Estimates, from a fitted model

ML-estimated Debye temperature [kelvin]:
SbZrNi2, 294
Na0.94K0.06, 154
ZrP1.28S0.72, 445
LaGe2Rh3, 395
Gd2Si, 250
Yb4.4Ba0.6Cu11Sn8, 252
orthorhombic EuGe2 (Pmmn, orthorhombic), 242
Ni0.58Pt0.42C, 404
Sn0.0384Ti0.9216V0.21Cr1.83, 478
Ga3Sb2, 248
CrSeI, 195
Ba0.92Ni4Sb9.48Sn2.52, 252
V10SO8, 580
Ir2Ga2Ti, 298
Zr0.12B0.88, 829
PdGa4In2La, 244
Tl2NdAu4, 143
BiCr3B3.84Al0.16O12, 595
Cr5S4, 392
SrSO3, 355
YSbS, 294
tetragonal Sr2NiTe0.9W0.1O6 (I4/m, tetragonal), 402
VAl0.99Ga0.01Zn2, 468
CuMnTe2, 171
NiV12Si3, 526
SnAg2ZnTe4, 172
NdLiC2, 388
B2F, 588
Nd2Mo2C3, 367
Zn0.01Hg0.99Se, 148
Cr1.9Ti0.1GeC, 486
V0.8Ta0.2, 308